- Sc4InC2Sb (P-6m2): ML-r2SCAN meta-GGA ρλ along the most favorable axis 12.9 ×10⁻¹⁶ Ω m²
- Nb2RhN (R-3m, No. 166): ML-r2SCAN meta-GGA ρλ along the most favorable axis 7.5 ×10⁻¹⁶ Ω m²
- TlSn2S4 (Cmmm, No. 65): ML-r2SCAN meta-GGA ρλ along the most favorable axis 21.5 ×10⁻¹⁶ Ω m²
- Sc5Ti5Nb4As4Ir4 (P4mm, No. 99): ML-r2SCAN meta-GGA ρλ along the most favorable axis 15.7 ×10⁻¹⁶ Ω m²